Sc3AsO6 (space group P-1), for T = 300 K by ML-r2SCAN -> lattice thermal conductivity without isotope scattering 5.4 W/m·K
SrMgZnSb2 (space group P3m1) by ML-r²SCAN+rVV10 -> average LTC at 300 K excluding isotope scattering, from r2SCAN Boltzmann transport calculations 3.07 W/m·K
CaZnSe2 (space group R-3m) by ML-r²SCAN+rVV10 -> average LTC at 300 K excluding isotope scattering, from r2SCAN Boltzmann transport calculations 1.80 W/m·K
BaYTe2F (space group P6_3/mmc), for T = 300 K by ML-r2SCAN -> lattice thermal conductivity without isotope scattering 2.53 W/m·K
Ca3Y2Se10 (space group P3), at 300 K by ML-r²SCAN+rVV10 -> lattice thermal conductivity without isotope scattering 0.94 W/m·K
K2MgZrTe4 (space group I-42m) by ML-r²SCAN+rVV10 -> average LTC at 300 K excluding isotope scattering, from r2SCAN Boltzmann transport calculations 0.84 W/m·K
RbTlAu2Ge2S6 (space group P4cc), temperature: 300 by ML-r2SCAN -> average LTC at 300 K excluding isotope scattering, from r2SCAN Boltzmann transport calculations 0.34 W/m·K
Ga11AlO18 (space group P3) by ML-r2SCAN -> average LTC at 300 K excluding isotope scattering, from r2SCAN Boltzmann transport calculations 9.2 W/m·K
Cs2Cu2GeS4 (space group C222) by ML-r²SCAN+rVV10 -> average LTC at 300 K excluding isotope scattering, from r2SCAN Boltzmann transport calculations 1.15 W/m·K
RbCuTeS3 (space group Pbca), for T = 300 K by ML-r²SCAN+rVV10 -> lattice thermal conductivity without isotope scattering 0.79 W/m·K
KScCl4 (space group Pbcn), for T = 300 K by ML-r²SCAN+rVV10 -> lattice thermal conductivity without isotope scattering 0.67 W/m·K
CaAl2C2 (space group P-3m1), temperature: 300 by ML-r2SCAN -> average LTC at 300 K excluding isotope scattering, from r2SCAN Boltzmann transport calculations 28.8 W/m·K
K4Pr2Se2S5 (space group P2), for T = 300 K by ML-r²SCAN+rVV10 -> lattice thermal conductivity without isotope scattering 1.43 W/m·K
Ba9Cr6Co2Pb3O25 (space group I-4m2), for T = 300 K by ML-r²SCAN+U -> lattice thermal conductivity without isotope scattering 1.60 W/m·K
Na2LiBiO4 (space group P2/c), for T = 300 K by ML-r²SCAN+rVV10 -> lattice thermal conductivity without isotope scattering 3.09 W/m·K
TiV3O6 (space group R3), at 300 K by ML-r²SCAN+U -> lattice thermal conductivity without isotope scattering 15.4 W/m·K
KInBiSb2P (space group I-4) by ML-r²SCAN+rVV10 -> average LTC at 300 K excluding isotope scattering, from r2SCAN Boltzmann transport calculations 1.11 W/m·K
RbKMnF6 (space group F-43m), at 300 K by ML-r2SCAN -> lattice thermal conductivity without isotope scattering 0.80 W/m·K
Li2ZnIn2S5 (space group Cm), for T = 300 K by ML-r2SCAN -> lattice thermal conductivity without isotope scattering 8.0 W/m·K
GaVF6 (space group P-1), at 300 K by ML-r²SCAN+U -> lattice thermal conductivity without isotope scattering 8.4 W/m·K
Y2VO6 (space group C2/c), for T = 300 K by ML-r²SCAN+U -> lattice thermal conductivity without isotope scattering 2.64 W/m·K
Ba2CoFO5 (space group Amm2), for T = 300 K by ML-r²SCAN+U -> lattice thermal conductivity without isotope scattering 2.06 W/m·K
Cu6As4P9 (space group P2_1), temperature: 300 by ML-r²SCAN+rVV10 -> average LTC at 300 K excluding isotope scattering, from r2SCAN Boltzmann transport calculations 1.84 W/m·K
La2Al4InGaS12 (space group P2), at 300 K by ML-r2SCAN -> lattice thermal conductivity without isotope scattering 1.36 W/m·K